The numbers that follow are not calculations or measurements: all are machine-learned estimates of what the specified method would give. Some random noise has been added.

If ML-predicted HSE06 is used for Al_{Ge}-Alᵢ in zinc-blende Si₀.₅Ge₀.₅ (an ordered alloy), the resulting binding energy (positive if they attract) (between neutral defects) is 1.7 eV.
According to ML-predicted HSE06, the pair dissociation energy (energy needed to split the neutral pair into isolated neutral defects) for the tantalum-on-Te substitution as a nearest neighbour of nitrogen substituting for Mo in ML MoTe₂ equals 4.0 eV.
Checked the ML-predicted HSE06 interstitial binding energy (relative to the existing neutral cluster and a distant neutral interstitial, positive if bound) for interstitial platinum held at the BeV cluster in diamond cubic Si (Fd-3m) and got 4.8 eV.
For O on Si's site next to interstitial Cu in zinc-blende SiGe (F-43m, an ordered alloy), we find the ML-predicted HSE06 pair binding energy (positive = bound) for neutral pair from neutral constituents to be about 1.7 eV.
According to ML-predicted HSE06, the association energy for neutral pair from neutral constituents (energy released on pairing) for Mg on Ge's site next to Si on Ge's site in diamond-cubic Ge (Fd-3m) equals 0.1 eV.
